crystal & space group & case & functional & remark & result \\
\hline
orthorhombic KF & Pbcm, #57 & - & ML-r2SCAN+rVV10 & - & shear modulus 18.0 GPa \\
orthorhombic EuZrSe3 & Pnma, #62 & - & ML-r²SCAN & - & energy of formation -1.89 eV per atom \\
single-layer TiS3 supported on TaSe2 & - & - & ML-r2SCAN+rVV10 & - & unrelaxed work of separation 0.29 J/m² \\
Tc-doped Al at 500 K & - & - & ML-r²SCAN & - & free energy of segregation to grain boundaries -0.28 eV \\
monoclinic Ag2Nb6Pb & C2/m, #12 & - & ML-r²SCAN & - & energy of formation 0.07 eV per atom \\
orthorhombic AcGaN2 & P212121, #19 & - & ML-r²SCAN & - & electronic permittivity by r2SCAN 6.95 \\
tetragonal ZnCu2Ni5Ge2Sb(111) slab & P4/mmm, #123 & - & ML-r²SCAN & - & work function 4.62 eV \\
interface between Ta (110) and wolframite-structured InTaO4 (−111) & - & - & ML-r2SCAN+rVV10 with HSE06 band edges & - & electron barrier 1.42 eV \\
amorphous Si0.75Ba0.17Al0.08O1.79 & - & - & ML-r²SCAN & a learned potential made the glass & static dielectric constant 6.21 \\
As-doped Mo at 700 K & - & - & ML-r²SCAN & - & free energy of segregation to grain boundaries -1.21 eV \\
orthorhombic Y3InTe6 & Cmc21, #36 & indium vacancy migration, ion charge: 1, path: the easiest & ML-r2SCAN on a learned potential's paths & - & migration barrier 1.04 eV \\
Ba2Cu2SnGe & P-4m2 & (113) surface & ML-r2SCAN+rVV10 & - & surface energy 0.72 J/m² \\
amorphous Sb0.53Te0.3Se0.17 & - & - & ML-r2SCAN+rVV10 & a learned potential made the glass & density 5.82 g/cm³ \\
orthorhombic ZnCd2SeS2 & Cmc21, #36 & zinc-on-cadmium antisite defect, in the growth that favours it most & ML-r2SCAN+rVV10 with HSE06 band edges & further charges may be stable & formation energy with Fermi level in mid gap 0.03 eV \\
rhombohedral MgRhO3 & R-3, #148 & - & ML-HSE & - & estimated band gap 0.93 eV \\
tetragonal GaAlP2 & P-4m2, #115 & cobalt at the aluminum position & ML-HSE & further charges may be stable & transition level above valence band (+1/0) 0.01 eV \\
orthorhombic Al2Ge2S7 & Ibam, #72 & at 300 K & ML-r²SCAN & - & isotopically pure lattice thermal conductivity 4.6 W/(m K) \\
BaPr2NiO5 & P4/mbm & - & ML-HSE & - & electronic permittivity 4.41 \\
orthorhombic Sc5Hf2In4(041) slab & Pbam, #55 & - & ML-r²SCAN & - & work function 3.79 eV \\
orthorhombic Li2Ca2(CO3)3 & Amm2, #38 & - & ML-r²SCAN & - & electronic permittivity by r2SCAN 2.61 \\
orthorhombic CaAgSi & Imm2, #44 & - & ML-r²SCAN & - & estimated band gap 0.00 eV \\
TiAl (101)/Nd2O2S (0001) interface & - & - & ML-r2SCAN+rVV10 & this method failed a lab check & work of separation 1.60 J/m² \\
La(SO4)Br & P21/c & (100) surface, from the bulk band edges & ML-r²SCAN & - & ionization potential 8.07 eV \\
bilayer ZrSSe & - & - & ML-r2SCAN+rVV10 & this method failed a lab check & work of separation 0.279 J/m² \\
monoclinic Sr3As8Te3 & P21/m, #11 & neutral missing tellurium atom, Te-rich & ML-r2SCAN+rVV10 & - & defect formation energy 1.58 eV \\
β-Al0.75In0.5Ga0.75O3–β-Ga2O3 heterointerface, (−201) orientation, at the in-plane lattice constant of β-In0.25Ga1.75O3 & - & - & an ML model of a dielectric-dependent hybrid + SOC & this method failed a lab check & hole barrier from the first layer into the second 0.19 eV \\
KDyS2 & P21 & (101) surface, from the bulk band edges & ML-r²SCAN & 4f levels left out & ionization potential 4.92 eV \\
Mn5Si3/GaN (0001) metal-semiconductor junction & - & - & ML-r2SCAN with HSE06 band edges & this method failed a lab check & electron barrier 0.84 eV \\
tetragonal Sn2TcPd & P4/mmm, #123 & - & ML-r²SCAN & - & bulk modulus 143 GPa \\
Ba0.5Sr0.5Sn0.25Ge0.75O3–BiLuO3 heterointerface, (001) orientation, at the in-plane lattice constant of LaAl0.25In0.75O3 & - & - & an ML model of a dielectric-dependent hybrid + SOC & this method failed a lab check & electron barrier from the first layer into the second 2.61 eV \\
K0.5Na0.5Ta0.5Nb0.5O3–BaxSr1−xTiO3 (x = 0.5) heterointerface, (001) orientation, at the in-plane lattice constant of Ba0.5Sr0.5TiO3 & - & - & an ML model of a dielectric-dependent hybrid + SOC & this method failed a lab check & electron barrier from the first layer into the second 0.16 eV \\
Zr6Pt3Rh4Au3 & Pmmm & - & ML-r²SCAN & - & bulk modulus 179 GPa \\